Surrogate-model predictions

cubic In2O3, Ni_In-Si_In pair by ML-estimated HSE06 (remark: shallow levels aren't counted) → E(+1/0) − E_VBM 1.12 eV